ML estimates for known or invented materials.

ScZn contact on Ge(110)
functional: ML-r²SCAN with HSE06 band edges
remark: this method failed a lab check
n-type barrier height: 0.43 eV

BiPdLi (space group P6_3/mmc)
functional: ML-PBEsol
formation enthalpy: -0.43 eV/atom

CaKSbCl6 (space group P312)
functional: ML-r²SCAN+rVV10
predicted VBM–CBM gap: 3.79 eV

SnFeNaO4 (space group P2_1/c), (010) facet
functional: ML-r2SCAN
ionisation energy: 5.41 eV